Estimated by a model fitted to DFT

surrogate r²SCAN+rVV10 run on SrGa₄ (101)/Ru₂Si (100) finished: work of separation = 3.7 J/m²
surrogate r²SCAN+rVV10 run on Ti₆Ge₅ (110)/CuGaS₂ (103) (remark: this method failed a lab check: work of separation) finished: work of separation = 2.4 J/m²